The numbers that follow are not calculations or measurements: all are machine-learned estimates of what the specified method would give. Some random noise has been added.

Based on ML-estimated HSE06, the neutral-state binding energy for 3C-SiC with interstitial Mo sitting right next to Sb substituting for C is estimated at 0.4 eV.
Modelling one Ge atom in place of a host W atom as a nearest neighbour of Hf substituting for W in monolayer WS2 (remark: all defects neutral) with ML-estimated HSE06, one finds that the defect-pair binding energy is about 0.37 eV.
With ML-estimated HSE06, the complex binding energy (sum of the two neutral formation energies minus that of the neutral pair) for Sb on the S sublattice as a nearest neighbour of a single H atom replacing S in bulk 2H-WS2 is about 0.5 eV.
For Br occupying one N site adjacent to the Pt_Ga substitutional defect in GaN, we find the ML-estimated HSE06 complex binding energy (sum of the two neutral formation energies minus that of the neutral pair) to be 1.8 eV.
Our ML-estimated HSE06 estimate of the defect binding energy (pair and separate parts all uncharged, positive means bound) for the 1NN complex of one Pd atom in an interstitial position with one B atom in place of a host Al atom in AlN (P63mc) is 2.8 eV.
Our ML-estimated HSE06 estimate of the binding energy (neutral pair relative to its separate neutral parts, positive if bound) for one Zn atom in place of a host B atom directly beside the Cl_i defect in BN (P63/mmc) is about 2.2 eV.
We report the ML-estimated HSE06 complex binding energy (sum of the two neutral formation energies minus that of the neutral pair) for Fe at an interstitial site adjacent to Sr on the Si sublattice in β-Si3N4 as about 6.59 eV.
The defect-defect binding energy obtained with ML-estimated HSE06 for monoclinic HfO2 with an interstitial Cr atom sitting right next to the Zr_i defect (remark: all defects neutral) is 0.0 eV.
Question: For Hf at an interstitial site next to the W interstitial in HfO2 (P21/c), what is the binding energy (cost of moving the two defects far apart, all species neutral) in ML-estimated HSE06? Answer: about -0.9 eV.
Note that the ML-estimated HSE06 binding energy (separated minus paired, all defects neutral) for the first-neighbour pair formed by an extra Co atom between lattice sites and a single N atom replacing C in SiC (F-43m) is 1.17 eV.
For one Ca atom in place of a host Zn atom with a single Si atom replacing Te as its nearest neighbour in zinc-blende ZnTe, the pair dissociation energy (energy needed to split the neutral pair into isolated neutral defects) at the ML-estimated HSE06 level of theory is 0.0 eV.
For reference, the ML-estimated HSE06 pairing energy (isolated neutral defects minus neutral pair, positive if bound) for the first-neighbour pair formed by an interstitial W atom and the Ta_i defect in GaP (F-43m) is 1.3 eV.
Here the pairing energy (isolated neutral defects minus neutral pair, positive if bound) for a complex of the Sc interstitial and S at a site normally held by N at nearest-neighbour separation in cubic BN is given by ML-estimated HSE06 as about 1.0 eV.
